Learned estimates of DFT results for materials that may not exist:

an ML model of a learned potential gives amorphous Ge16Sb30Se54 (at.%) a mass density ρ_m of 4.97 g/cm³.